Cs₁₂ScCd₂F₁₉ (R-3, rhombohedral), T/K = 300 by ML-DFT-r2SCAN => isotopically pure lattice thermal conductivity 0.57 W m-1 K-1
Ga₂CrO₆ (C2/c, monoclinic), T/K = 300 by ML-DFT-r2SCAN => isotopically pure lattice thermal conductivity 1.54 W m-1 K-1
AgGaTe₂ (C2/c, monoclinic), temperature: 300 by ML-r2SCAN+rVV10 => isotopically pure average lattice thermal conductivity at 300 K (r2SCAN, BTE) 0.66 W m-1 K-1
Cd₃Cu₆Si₅Te₁₂Se₄ (I-42m, tetragonal), temperature: 300 by ML-DFT-r2SCAN => isotopically pure average lattice thermal conductivity at 300 K (r2SCAN, BTE) 2.35 W m-1 K-1
NaAgUSe₃ (Cmcm, orthorhombic), temperature: 300 by ML-DFT-r2SCAN => isotopically pure average lattice thermal conductivity at 300 K (r2SCAN, BTE) 1.12 W m-1 K-1
MgSi₂IrO₆ (R3, rhombohedral), T/K = 300 by ML-r2SCAN+U => isotopically pure lattice thermal conductivity 17.4 W m-1 K-1
Ba2TiOF6 (Cc), at 300 K by ML-DFT-r2SCAN => isotopically pure lattice thermal conductivity 1.40 W m-1 K-1
Mg₂Ga₂SeO₄ (P-3m1, trigonal), T/K = 300 by ML-r2SCAN+rVV10 => isotopically pure lattice thermal conductivity 14.8 W m-1 K-1